Estimates, from a fitted model

Columns: ML-estimated refractive index; ML-estimated volume per atom [Å³ per atom]; ML-estimated hardness [GPa]; ML-estimated Debye temperature [kelvin]
K2SrSiSe4: 2.1 29.2 1.3 196
Ag2WS4: 2.6 24.2 1.4 153
BaCoSiO4: 1.8 14.43 6.8 402
Tm3Pr3PdSe9S: 3.1 24.2 2.8 229
K4Cd2IrF12: 1.5 15.57 2.4 259
OsRuSe4: 4.2 17.37 10 369
Pr2Ca3Ge3O12: 1.8 13.72 6.8 450
KOsCl4O2: 2.0 24.1 1.0 141
SrMgZnF6: 1.4 13.41 2.9 384